# ML estimates (not simulated directly)

Formula  Space group  Functional  Result
triclinic Ta2Fe6Sb4O21  P-1, No. 2  ML-r2SCAN+U  largest on-site spin moment (sphere-integrated) 3.78 μ_B
monoclinic Al3TeS2  Cm, No. 8  ML-HSE  predicted band gap including spin-orbit coupling 2.00 eV